Q: What does ML-r2SCAN+rVV10 give for non-crystalline Si–In–Zn–O (16.6 at.% Si, 16.2 at.% In, 4.9 at.% Zn and 62.3 at.% O) (remark: a learned potential made the glass)?
A: The density is 4.6 g/cm³.

Q: What does ML-r2SCAN+rVV10 with HSE06 band edges give for Ni(111) on NaTaO$_3$(120) (orthorhombic perovskite type)?
A: The electron barrier is 0.4 eV.